Machine-learning estimates for materials that may not exist:

Ge₁₂H₈CuN₁₀ [P2₁/c, #14] by ML-r2SCAN+rVV10 -> C12 24 GPa
CaMgSiS4 [Pnma] by ML-r2SCAN -> C12 33 GPa
ZrCuNi [I4/mcm] by ML-r2SCAN -> C12 141 GPa
BNbO₄ [P3̄c1, #165] by ML-r2SCAN -> C12 139 GPa
LaSnSe3 [P21/c] by ML-r2SCAN+rVV10 -> C12 29 GPa
AlInIr₄La₂ [P3̄m1, #164] by ML-r2SCAN -> C12 106 GPa
Ga₃Pt₄Ba₂Si [P4̄m2, #115] by ML-r2SCAN -> C12 57 GPa
Ni₂₄AlDyO₃₁ [P2₁/c, #14] by ML-r2SCAN+U -> C12 137 GPa
AlCu₂Gd₂ [P4/mbm, #127] by ML-r2SCAN -> C12 55 GPa
Mo₃FeIn₆Nb₂ [R3̄m, #166] by ML-r2SCAN -> C12 94 GPa
Ni₃Ga₂CrAl₄Ca₂ [P6₃/mmc, #194] by ML-r2SCAN -> C12 60 GPa
Nb₈SbAsC₆ [I4₁/amd, #141] by ML-r2SCAN -> C12 132 GPa
Mn₂Sr₂S₅ [Pbam, #55] by ML-r2SCAN+U -> C12 36 GPa
Ag2CuGeSe3S [Fmm2] by ML-r2SCAN+rVV10 -> C12 45 GPa
UCrSr₂O₆ [P2₁/c, #14] by ML-r2SCAN+U -> C12 121 GPa
Sc3As2Te [I4/mmm] by ML-r2SCAN -> C12 45 GPa
Mg₂ZrLa [P4/mmm, #123] by ML-r2SCAN -> C12 42 GPa
PtCaSi₂ [Cmcm, #63] by ML-r2SCAN -> C12 69 GPa
PtZrGe₂ [Cmcm, #63] by ML-r2SCAN -> C12 111 GPa
WFeBaO₆ [P312, #149] by ML-r2SCAN+U -> C12 101 GPa
ZnAuAgCa [I4̄m2, #119] by ML-r2SCAN -> C12 57 GPa
Ni₃Ti₄Sc₂Ge₉ [P4/mmm, #123] by ML-r2SCAN -> C12 84 GPa
VMnNaO₄ [Cmcm, #63] by ML-r2SCAN+U -> C12 54 GPa
ZrTiN2 [P63mc] by ML-r2SCAN -> C12 148 GPa